Machine-learning estimates (not calculations).

Within ML-r²SCAN, amorphous SrAlSiYOx (Sr:Al:Si:Y = 36:31:28:5) (remark: a learned potential made the glass) is found to have an estimated E_g (with band tails) of 4.2 eV.
amorphous silicon yttrium lanthanum oxide (Y/(Si+Y+La) = 0.09, La/(Si+Y+La) = 0.02) was studied in ML-HSE (remark: a learned potential made the glass), where its estimated E_g (with band tails) equals 6.1 eV.
Within ML-r²SCAN, amorphous Si45Ti30Mg25 oxynitride with 7% N (remark: a learned potential made the glass) is found to have an estimated E_g (with band tails) of 2.7 eV.
amorphous AlTiOx (Al:Ti = 53:47) was studied in ML-r²SCAN (remark: a learned potential made the glass), where its estimated E_g (with band tails) equals 3.0 eV.
amorphous Si76Ta24 oxynitride with 34% N was studied in ML-r²SCAN (remark: a learned potential made the glass), where its estimated E_g (with band tails) equals 2.4 eV.
amorphous S27Ge10Si14Se49 was studied in ML-HSE (remark: a learned potential made the glass), where its estimated band gap excluding tail states equals 2.8 eV.
amorphous Sb52As21S27 was studied in ML-r²SCAN+D3 (remark: a learned potential made the glass), where its estimated band gap excluding tail states equals 1.1 eV.
Within ML-HSE, amorphous Ga–Sb–Te–Se (37 at.% Ga, 20 at.% Sb, 40 at.% Te and 3 at.% Se) (remark: a learned potential made the glass) is found to have an estimated band gap excluding tail states of 1.6 eV.
amorphous La65Se35 oxynitride with 35% N was studied in ML-r²SCAN (remark: a learned potential made the glass), where its estimated E_g (with band tails) equals 2.5 eV.
Within ML-HSE, amorphous Y-Si-Sc-O-N (cation ratio Y:Si:Sc = 57:38:5, N/(N+O) = 0.36) (remark: a learned potential made the glass) is found to have an estimated E_g (with band tails) of 4.1 eV.
Within ML-HSE, amorphous Si–Se (39 at.% Si and 61 at.% Se) (remark: a learned potential made the glass) is found to have an estimated band gap excluding tail states of 2.9 eV.
Within ML-HSE, amorphous Ge–Te–S (28 at.% Ge, 48 at.% Te and 24 at.% S) (remark: a learned potential made the glass) is found to have an estimated band gap excluding tail states of 1.6 eV.
Within ML-r²SCAN, amorphous AlLaSiTaOx (Al:La:Si:Ta = 67:22:6:5) (remark: a learned potential made the glass) is found to have an estimated E_g (with band tails) of 4.2 eV.
Within ML-r²SCAN+D3, amorphous Sb24Si8Te52Se16 (remark: a learned potential made the glass) is found to have an estimated band gap excluding tail states of 1.1 eV.
amorphous Mg52Si32Al16 oxide was studied in ML-r²SCAN (remark: a learned potential made the glass), where its estimated E_g (with band tails) equals 4.1 eV.
amorphous Ge–Si–Sb–Te–Se (9 at.% Ge, 11 at.% Si, 21 at.% Sb, 14 at.% Te and 45 at.% Se) was studied in ML-r²SCAN+D3 (remark: a learned potential made the glass), where its estimated band gap excluding tail states equals 1.5 eV.